Surrogate-model predictions

ML-estimated r2SCAN+rVV10 predicts that TbMg (100) with a TmTl (100) overlayer has an ideal work of separation (W_sep) of 3.1 J/m².
ML-estimated r2SCAN+rVV10 gives BaI₂ (001) with a HfW₂ (111) overlayer (remark: this method failed a lab check: work of separation) an ideal work of separation (W_sep) of 1.1 J/m².
ML-estimated r2SCAN+rVV10 gives Pnma Ni3B(001) on Im-3m Ta(110) an ideal work of separation (W_sep) of 5.2 J/m².
ML-estimated r2SCAN+rVV10 gives As₂Se₃ (010) with a B₆P (10-11) overlayer an ideal work of separation (W_sep) of 2.2 J/m².
ML-estimated r2SCAN+rVV10 predicts that Ag₂SeO₄ (011) with a ScF₃ (110) overlayer has an ideal work of separation (W_sep) of 0.9 J/m².
ML-estimated r2SCAN+rVV10 predicts that Zr₃O (0001) with a PtSe₂ (0001) overlayer has an ideal work of separation (W_sep) of 2.3 J/m².
ML-estimated r2SCAN+rVV10 gives CuSe₂ (010) with a TaN (11-20) [P-6m2] overlayer an ideal work of separation (W_sep) of 2.6 J/m².
ML-estimated r2SCAN+rVV10 predicts that VNi₃ (001) with a HfTe₅ (010) overlayer has an ideal work of separation (W_sep) of 1.7 J/m².
ML-estimated r2SCAN+rVV10 gives a Ta (110) coating on ReB₂ (11−20) (remark: this method has passed no lab check, and failed one on pairs that react) a separation work of 5.8 J/m².
ML-estimated r2SCAN+rVV10 predicts that Mo₅Si₃ (110) with a MgCu₂ (110) overlayer has an ideal work of separation (W_sep) of 3.5 J/m².
ML-estimated r2SCAN+rVV10 gives PbS (100) with a MgBe₂N₂ (10-11) overlayer an ideal work of separation (W_sep) of 0.4 J/m².
ML-estimated r2SCAN+rVV10 predicts that ScGe (010) with a LaCuO₃ (01-12) overlayer has an ideal work of separation (W_sep) of 6.1 J/m².
ML-estimated r2SCAN+rVV10 predicts that monoclinic Ga₂O₃ (100) with a Hf₃AlN (021) overlayer (remark: this method failed a lab check: work of separation) has an ideal work of separation (W_sep) of 2.5 J/m².
ML-estimated r2SCAN+rVV10 predicts that KZnF₃ (100) with a ZnF₂ (100) overlayer has an ideal work of separation (W_sep) of 0.6 J/m².
ML-estimated r2SCAN+rVV10 gives ZnAl₂O₄ (100) with a Cu₂GeTe₃ (010) overlayer (remark: this method failed a lab check: work of separation) an ideal work of separation (W_sep) of 1.1 J/m².
ML-estimated r2SCAN+rVV10 gives SrWO₄ (001) with an AlTi₄N₃ (0001) overlayer (remark: this method failed a lab check: work of separation) an ideal work of separation (W_sep) of 2.1 J/m².